Estimated by a model fitted to DFT

{"formula": "Re(0001)/Ta2B(101) (CuAl2 type) interface", "xc": "estimated r²SCAN+rVV10", "remark": "this method has passed no lab check, and failed one on pairs that react", "work of separation [J/m^2]": 5.08}
{"formula": "tetragonal TiAlN2(001) [rock salt (100)]/tetragonal Ga2AsP(001) [zincblende (100)] stack", "xc": "estimated r²SCAN+rVV10", "remark": "this method failed a lab check: work of separation", "work of separation [J/m^2]": 1.34}